Estimates, from a fitted model

For each compound: ML-estimated total thermal conductivity [W/(cm K)]; ML-estimated formation enthalpy per atom [eV per atom]; ML-estimated melting point [K]
Ag3ScI6: 0.00339 -0.77 780
CsSr3F10: 0.0132 -3.3 910
Ba3MgO6Pt [R-3c]: 0.0170 -2.5 1900
ErP0.99As0.01: 0.075 -1.7 2800
GdRuSbO: 0.073 -1.8 1900
Te5Ti: 0.059 -0.39 900
SrYb2Si2O8: 0.0359 -3.5 2200
Cu3In2Se2: 0.164 -0.29 930
Fe0.25Sn0.75PbS2 [Pnma]: 0.0050 -0.50 980
Zn0.8Mn0.2PSe3: 0.0213 -0.47 960
Ga2I8Ni: 0.0073 -0.50 580
Cr2S10Sr6: 0.0123 -1.9 1600
Ca1.67Tm0.001W0.329O4: 0.0205 -2.4 1600
N2NiSe: 0.107 0.26 850
CS3Sr: 0.0101 -1.1 970
Li3NbS3.94Se0.06: 0.0209 -1.3 1100
LiY0.82Lu0.18F4: 0.0457 -4.1 1100
Cu2In2S5: 0.0251 -0.55 1200
PdS6V2: 0.126 -0.75 1200
LaNiOSe: 0.0257 -2.1 1700
GaNaS2 [C2/c]: 0.0321 -1.2 1200
Ga2.085S2.85Se0.15 [Fd-3m]: 0.0229 -0.9 1300
Zn0.93Be0.07Se: 0.064 -0.9 1600
SrNiSb: 0.188 -0.73 1400
Ga3Ni5Rh: 0.148 -0.42 1300
Cl3GdO12: 0.0241 -0.71 530
Sr0.33Cd0.67F2: 0.0206 -3.0 1400
Eu2Ge2S5: 0.0151 -1.4 1300
Lu1.92Sm0.08O3: 0.071 -3.9 2600
B4DyO12Rh3 [R32]: 0.058 -2.2 1600
yttrium oxytelluride (Y2O2Te): 0.0501 -3.3 2300
Er6H4O23Si6: 0.0348 -3.2 1700